hexagonal Be₃Ta₂N₄ [P6₃/mmc], neutral N vacancy (V_N) / ML-r²SCAN / change in net magnetic moment per vacancy: 0.961 Bohr magnetons